Calculated results with some random noise added

[approximate HSE06] 4H-SiC, F-on-C substitution and one Mg atom in place of a host Si atom on neighbouring sites: binding energy (positive if they attract) (F_C(+3) + Mg_Si(-2) → F_C–Mg_Si(+1)) = 4.26 eV
[approximate HSE06] monoclinic HfO2, Ta on Hf's site next to interstitial H: binding energy (positive if they attract) (Ta_Hf(-1) + H_i(-1) → Ta_Hf–H_i(-2)) = -0.08 eV
[approximate HSE06] 2H-WSe2, Re_W substitutional defect immediately neighbouring O on the Se sublattice (remark: the donor level of Re_W is probably too deep): binding energy (positive if they attract) (O_Se(0) + Re_W(-1) → O_Se–Re_W(-1)) = -0.45 eV
[approximate HSE06] monoclinic Ga2O3, Li on the Ga site beside Ca in place of one Ga atom: Fermi-level-dependent binding energy at mid-gap = -0.33 eV
[approximate HSE06] wurtzite AlN (P63mc), complex of Ga at an Al site and Ti substituting for Al: pair binding energy for a Fermi level at mid-gap = -0.16 eV
[approximate HSE06] α-quartz SiO2 (P3221), F interstitial beside a N_O substitution (remark: N_O–F_i can rearrange into a lower defect; F_i can rearrange into a lower defect): defect-pair binding energy for N_O(0) + F_i(0) → N_O–F_i(0) = 2.93 eV
[approximate HSE06] C (Fd-3m), As substituting for C immediately neighbouring the V_C defect: reaction energy gain for As_C(+1) + v_C(-2) → As_C–v_C(-1) = 10.65 eV
[approximate HSE06] zinc-blende CdTe, Cd monovacancy and an interstitial H atom on neighbouring sites: binding energy when E_F lies at mid-gap = 0.92 eV